Estimated by a model fitted to DFT

MgO in Fm-3m, substitutional Se on the O sublattice next to a C_i interstitial | ML-predicted HSE06 | stabilization energy of the pair in Se_O(0) + C_i(+1) → Se_O–C_i(+1): 0.4 eV
hexagonal La2O3, niobium atom occupying a lanthanum site beside niobium in place of one lanthanum atom | ML-estimated HSE06 | association energy for Nb_La(-1) + Nb_La(-1) → Nb_La–Nb_La(-2): 0.75 eV
bulk 2H-MoS2, 1NN complex of the Nb-on-Mo substitution with Nb at a site normally held by Mo | surrogate HSE06 | binding energy (Fermi level at mid-gap): -0.53 eV
diamond-cubic Ge, nearest-neighbor pair of an extra, interstitial Ni atom and Pd replacing a Ge atom | ML-estimated HSE06 | E_B (neutral): 0.51 eV
HfZrO4 in Pc, In on Zr's site next to Na on Hf's site, an ordered alloy | surrogate HSE06 | binding energy in the neutral charge state: 0.83 eV
orthorhombic Si2N2O, Re on the Si sublattice and the Cl_N substitutional defect on neighbouring sites | estimated HSE06 | binding energy of the +3 complex: -1.11 eV
ZnTe in F-43m, Al on Zn's site next to Ge on Zn's site | estimated HSE06 | energy gain upon Al_Zn(+1) + Ge_Zn(+2) → Al_Zn–Ge_Zn(+3): -0.51 eV
2H-WSe2, Ag on W's site next to interstitial K | ML-HSE06 | pair binding energy (Ag_W(-2) + K_i(+1) → Ag_W–K_i(-1)): 0.94 eV
wurtzite GaN, Zr at a site normally held by Ga paired with W at a site normally held by Ga at nearest-neighbour distance | surrogate HSE06 | binding energy (positive if they attract) (W_Ga(+3) + Zr_Ga(+1) → W_Ga–Zr_Ga(+4)): -1.31 eV
wurtzite BeO, first-neighbour pair formed by P substituting for Be and the O monovacancy | surrogate HSE06 | binding energy (positive if they attract) (Fermi level at the conduction band's bottom): -0.61 eV
α-quartz GeO2, substitutional Mg on the Ge site directly beside one Hf atom in place of a host Ge atom | ML-predicted HSE06 | binding energy (positive if they attract) (between neutral defects): 0.96 eV
c-Si, S_Si-Li_i pair | ML-predicted HSE06 | charge-conserving binding energy for S_Si(+1) + Li_i(+1) → S_Si–Li_i(+2): -0.16 eV
c-In2O3, boron on the indium site next to a Sn_In substitution | ML-HSE06 | energy lowering upon pairing, B_In(0) + Sn_In(+1) → B_In–Sn_In(+1): 0.07 eV
zinc-blende GaP in F-43m, interstitial F beside a vacant Ga site | estimated HSE06 | binding energy (positive if they attract) (v_Ga(0) + F_i(+1) → v_Ga–F_i(+1)): 1.76 eV
zinc-blende SiGe in F-43m, bismuth on the germanium site next to interstitial fluorine, an ordered alloy | ML-predicted HSE06 | reaction energy gain for Bi_Ge(+1) + F_i(-1) → Bi_Ge–F_i(0): 0.54 eV
monoclinic HfO2, In on Hf's site next to interstitial Ni | ML-predicted HSE06 | binding energy (positive if they attract) (Fermi level at mid-gap): 0.56 eV
wurtzite ZnO, nearest-neighbour configuration of S substituting for O and a single Ge atom replacing Zn | ML-HSE06 | binding energy evaluated at mid-gap: -0.06 eV
bixbyite Y2O3, substitutional Al on the Y sublattice next to a Ga_O substitution | surrogate HSE06 | binding energy associated with Al_Y(0) + Ga_O(+1) → Al_Y–Ga_O(+1): 1.92 eV
zinc-blende AlAs, F_As-Nb_Al complex | surrogate HSE06 | binding energy of the complex formed via F_As(0) + Nb_Al(+1) → F_As–Nb_Al(+1): 1.02 eV
h-BN in P63/mmc, nearest-neighbour configuration of a single Hf atom replacing B and a single O interstitial | estimated HSE06 | binding energy for E_F pinned at the conduction band's bottom: 1.69 eV
hafnon, HfSiO4, F substituting for O as a nearest neighbour of Y on the Hf sublattice | ML-predicted HSE06 | energy released by the reaction F_O(+1) + Y_Hf(-1) → F_O–Y_Hf(0): 0.65 eV
monoclinic ZrO2, 1NN complex of an extra Co atom between lattice sites with Si substituting for O | estimated HSE06 | binding energy (positive if they attract) (Si_O(-2) + Co_i(0) → Si_O–Co_i(-2)): 0.77 eV
α-Al2O3, substitutional La on the Al sublattice next to S replacing an O atom | ML-HSE06 | binding energy (Fermi level at the valence band's top): 0.92 eV
4H-SiC in P63mc, substitutional Sn on the C site and a single P atom replacing C on neighbouring sites | ML-HSE06 | binding energy (attraction positive) for P_C(+1) + Sn_C(0) → P_C–Sn_C(+1): -0.23 eV
anatase (TiO2), S_O-Y_Ti complex | ML-estimated HSE06 | binding energy with pair and constituents neutral: 0.87 eV
alpha-quartz SiO2, extra, interstitial Li atom paired with interstitial Li | estimated HSE06 | E_B (neutral): 3.75 eV
tetragonal SrTiO3, Be at a site normally held by Ti next to a vacant O site | ML-HSE06 | fixed-charge binding energy for Be_Ti(-2) + v_O(+2) → Be_Ti–v_O(0): 0.57 eV
β-silicon nitride in P6_3/m, interstitial vanadium next to interstitial O | ML-predicted HSE | E_bind for O_i⁻² + vanadium_i⁺¹ -> (O_i-vanadium_i)⁻¹ (energy released on pairing): 2.24 eV
wurtzite AlN in P63mc, As_N-As_N complex | surrogate HSE06 | binding energy for E_F pinned at mid-gap: 0.03 eV
zinc-blende GaAs, nearest-neighbor pair of substitutional W on the Ga sublattice and C at an As site | ML-estimated HSE06 | binding energy for E_F pinned at the conduction band's bottom: 0.07 eV
tungstenite (WS2) in P63/mmc, Mo_W-Mn_i complex | ML-estimated HSE06 | neutral binding energy: 0.03 eV
InGaZnO4 in P2/m, Li_In-Y_Ga pair, an ordered alloy | surrogate HSE06 | binding energy evaluated at the conduction band's bottom: 0.2 eV